Estimated by a model fitted to DFT

ML-predicted HSE06 gives sodium on the zirconium site adjacent to germanium on the zirconium site (NaZr–GeZr) in baddeleyite (O2Zr) an E_bind (energy cost of separating the pair) for (Ge_{Zr}-Na_{Zr})^{×} from Ge_{Zr}^{•} + Na_{Zr}′ of 1.07 eV.
ML-estimated HSE06 predicts that a silicon vacancy defect adjacent to zinc on the silicon site (VSi–ZnSi) in 4H-CSi (P63mc, #186) has an E_bind (energy cost of separating the pair) for (Zn_{Si}-Vac_{Si})′′′′ from Zn_{Si}′′ + Vac_{Si}′′ of -1.49 eV.
estimated HSE06 gives the carbon interstitial adjacent to hafnium on the gallium site (C_{i}–Hf_{Ga}) in GaN an E_bind (energy cost of separating the pair) for p-type limit, EF = Ev of -0.84 eV.
ML-HSE06 predicts that Zn on Ga's site next to interstitial C in beta-Ga2O3 (C2/m) has an E_bind (energy cost of separating the pair) for (Zn_{Ga}-C_{i})^{•} from Zn_{Ga}′ + C_{i}^{••} of 1.34 eV.
surrogate HSE06 predicts that Zr on Hf's site next to interstitial vanadium (V, which isn't a vacancy) in monoclinic HfO2 (P21/c) has an E_bind (energy cost of separating the pair) for (Zr_{Hf}-vanadium_{i})′ from Zr_{Hf}^{×} + vanadium_{i}′ of 0.21 eV.
surrogate HSE06 predicts that K on Y's site next to interstitial Cl in cubic Y2O3 (Ia-3) has an E_bind (energy cost of separating the pair) for (K_{Y}-Cl_{i})^{••} from K_{Y}^{•} + Cl_{i}^{•} of 0.93 eV.
estimated HSE06 predicts that the hydrogen interstitial adjacent to zinc on the silicon site (H_{i}–Zn_{Si}) in alpha-quartz O2Si has an E_bind (energy cost of separating the pair) for (Zn_{Si}-H_{i})′′′ from Zn_{Si}′′ + H_{i}′ of -1.29 eV.
estimated HSE06 gives As on Si's site next to interstitial Co in diamond cubic Si (Fd-3m) an E_bind (energy cost of separating the pair) for (As_{Si}-Co_{i})^{••} from As_{Si}^{•} + Co_{i}^{•} of -0.51 eV.
surrogate HSE06 predicts that yttrium on the hafnium site adjacent to beryllium on the hafnium site (YHf–BeHf) in HfO4Zr (Pc, #7) (ordered alloy phase) has an E_bind (energy cost of separating the pair) for neutral defects of 1.43 eV.